- Ga₀.₅₆₂₅In₀.₄₃₇₅As–Ge₀.₁₈₇₅Si₀.₈₁₂₅ heterointerface grown on Ge(001): ML-HSE06+SOC (remark: this method failed a lab check) hole barrier from the first layer into the second 0.12 eV
- Ga₀.₈₁₂₅Al₀.₁₈₇₅As–Mg₀.₆₈₇₅Cd₀.₃₁₂₅S heterointerface grown on ZnSe(001): ML-HSE06+SOC (remark: this method failed a lab check) hole barrier from the first layer into the second 2.05 eV
- Ga₀.₆₈₇₅In₀.₃₁₂₅N–Al₀.₇₅In₀.₂₅N heterointerface grown on GaN(0001): ML-HSE06+SOC (remark: this method failed a lab check) hole barrier from the first layer into the second 0.51 eV
- indium arsenide–In₀.₀₆₂₅Al₀.₉₃₇₅As₀.₄₃₇₅P₀.₅₆₂₅ heterointerface grown on In₀.₃₇₅Ga₀.₆₂₅As(001): ML-HSE06+SOC (remark: this method failed a lab check) hole barrier from the first layer into the second 0.73 eV
- In₀.₂₅Al₀.₆₂₅Ga₀.₁₂₅Sb–indium phosphide heterointerface grown on InP(001): ML-HSE06+SOC (remark: this method failed a lab check) hole barrier from the first layer into the second 1.14 eV
- MgS₀.₁₂₅Se₀.₀₆₂₅Te₀.₈₁₂₅–magnesium telluride heterointerface grown on Hg₀.₆₂₅Zn₀.₃₇₅Te(001): ML-HSE06+SOC (remark: this method failed a lab check) hole barrier from the first layer into the second -0.07 eV
- In₀.₁₂₅Ga₀.₈₇₅As₀.₆₈₇₅P₀.₃₁₂₅–Al₀.₈₁₂₅Ga₀.₁₈₇₅As₀.₈₇₅P₀.₁₂₅ heterointerface grown on GaSb(001): ML-HSE06+SOC (remark: this method failed a lab check) hole barrier from the first layer into the second 0.36 eV
- In₀.₅₆₂₅Al₀.₄₃₇₅As₀.₈₇₅P₀.₁₂₅–Ga₀.₂₅In₀.₇₅As heterointerface grown on InP(001): ML-HSE06+SOC (remark: this method failed a lab check) hole barrier from the first layer into the second -0.34 eV
- germanium–AlP₀.₈₁₂₅As₀.₁₈₇₅ heterointerface grown on Si₀.₇₅Ge₀.₂₅(001): ML-HSE06+SOC (remark: this method failed a lab check) hole barrier from the first layer into the second 1.69 eV
- Cd₀.₆₈₇₅Zn₀.₃₁₂₅S–Ga₀.₆₈₇₅Al₀.₃₁₂₅As heterointerface grown on InP(001): ML-HSE06+SOC (remark: this method failed a lab check) hole barrier from the first layer into the second -1.31 eV
- In₀.₅Ga₀.₅As₀.₅₆₂₅P₀.₄₃₇₅–Al₀.₁₂₅In₀.₈₇₅P heterointerface grown on InP(001): ML-HSE06+SOC (remark: this method failed a lab check) hole barrier from the first layer into the second 0.37 eV
- In₀.₁₈₇₅Al₀.₁₂₅Ga₀.₆₈₇₅As–Hg₀.₁₈₇₅Cd₀.₆₈₇₅Mg₀.₁₂₅S₀.₈₇₅Se₀.₁₂₅ heterointerface grown on GaAs(001): ML-HSE06+SOC (remark: this method failed a lab check) hole barrier from the first layer into the second 1.17 eV
- Al₀.₆₂₅Ga₀.₃₇₅As₀.₀₆₂₅Sb₀.₉₃₇₅–gallium antimonide heterointerface grown on In₀.₉₆₂₅Ga₀.₀₃₇₅P(001): ML-HSE06+SOC (remark: this method failed a lab check) hole barrier from the first layer into the second -0.32 eV
- Ga₀.₃₁₂₅Al₀.₆₈₇₅As–Al₀.₄₃₇₅Ga₀.₅₆₂₅As₀.₇₅Sb₀.₂₅ heterointerface grown on InP(001): ML-HSE06+SOC (remark: this method failed a lab check) hole barrier from the first layer into the second -0.32 eV
- Hg₀.₂₅Cd₀.₇₅Se₀.₀₆₂₅Te₀.₉₃₇₅–CdS₀.₁₂₅Se₀.₁₂₅Te₀.₇₅ heterointerface grown on CdTe(001): ML-HSE06+SOC (remark: this method failed a lab check) hole barrier from the first layer into the second 0.17 eV
- GaSb₀.₉₃₇₅As₀.₀₆₂₅–InP₀.₅₆₂₅As₀.₄₃₇₅ heterointerface grown on InAs(001): ML-HSE06+SOC (remark: this method failed a lab check) hole barrier from the first layer into the second 0.70 eV